Machine-learning estimates, not calculations

Pt(001) on a MoSi$_2$(101) (molybdenum disilicide type) substrate
functional: ML-predicted r2SCAN+rVV10
remark: this method has passed no lab check, and failed one on pairs that react
ideal work of separation (W$_{sep}$): 4.75 J/m²

ZrS$_3$(001)/NaNO$_3$(10$\bar{1}$1)
functional: ML-predicted r2SCAN+rVV10
separation work: 0.18 J/m²